# Machine-learning estimates for possibly hypothetical materials

When La₂CaZn (I4/mmm) is calculated with ML-DFT (r2SCAN), the minimum unscreened ħω_p over polarizations is 2.1 eV.
When HgY₂ (I4/mmm) is calculated with ML-r2SCAN+rVV10, the minimum unscreened ħω_p over polarizations is 1.8 eV.
We ran ML-DFT (r2SCAN) on MgHfPd₂ (P6̄2m) and found that its minimum unscreened ħω_p over polarizations is 4.4 eV.
We ran ML-DFT (r2SCAN) on Ca₂NiAg (P6̄2m) and found that its minimum unscreened ħω_p over polarizations is 3.4 eV.
When Na2Mn5Al2Co5Ge8 (Amm2) is calculated with ML-DFT (r2SCAN), the minimum unscreened ħω_p over polarizations is 1.2 eV.
When ZnTi6N (P-1) is calculated with ML-DFT (r2SCAN), the minimum unscreened ħω_p over polarizations is 1.7 eV.
When LiTb₃SnOs₆Pt (C2) is calculated with ML-DFT (r2SCAN), the minimum unscreened ħω_p over polarizations is 1.7 eV.
We ran ML-DFT (r2SCAN) on YRu₂ZnB₂ (Cmmm) and found that its minimum unscreened ħω_p over polarizations is 3.3 eV.